Estimates for ideal, clean interfaces

rhombohedral KHoS$_{2}$(10$\bar{1}$1) with a TaN(10$\bar{1}$0) [P$\bar{6}$m2] overlayer by surrogate r²SCAN+rVV10 (remark: this method failed a lab check: work of separation) → work of separation 0.44 J/m²